Q: What does ML-r²SCAN+U give for BiZn2O2(PO4) (Pnma)?
A: The shear modulus is 43.6 GPa.

Task: estimate the ML-r2SCAN meta-GGA result for Mg42In2GeBi3 (P-4).
Answer: shear modulus 20.6 GPa

Task: estimate the ML-r2SCAN meta-GGA result for Sc5RuAl4 (P4/mmm).
Answer: shear modulus 52 GPa

Q: What does ML-r2SCAN meta-GGA give for Gd2Y3Ni2RhAu2 (Aea2)?
A: The shear modulus is 25.9 GPa.